{"formula": "cubic NaBr(100)/tetragonal NbBO4(110)", "xc": "ML-r2SCAN+rVV10", "shortest interfacial contact distance [Å]": 2.4}
{"formula": "hexagonal LiPd(10-10)/cubic HoS(100)", "xc": "ML-r2SCAN+rVV10", "shortest interfacial contact distance [Å]": 2.5}
{"formula": "cubic PaIr3(100)/hexagonal Zr3Al3C5(0001)", "xc": "ML-r2SCAN+rVV10", "shortest interfacial contact distance [Å]": 2.4}
{"formula": "cubic TiN(100)/tetragonal CuAlS2(101), lattice match 2", "xc": "ML-r2SCAN+rVV10", "shortest interfacial contact distance [Å]": 1.9}
{"formula": "Fm-3m Pt(111) on Pa-3 MgSe2(100)", "xc": "ML-r2SCAN+rVV10", "shortest interfacial contact distance [Å]": 2.4}
{"formula": "cubic CsHgF3(100)/monoclinic Ga2O3(100)", "xc": "ML-r2SCAN+rVV10", "shortest interfacial contact distance [Å]": 2.0}
{"formula": "I4/mcm FeSn2(110) on P21/c LaTaO4(001)", "xc": "ML-r2SCAN+rVV10", "shortest interfacial contact distance [Å]": 2.0}
{"formula": "cubic V(110)/tetragonal CaMoO4(001)", "xc": "ML-r2SCAN+rVV10", "shortest interfacial contact distance [Å]": 1.9}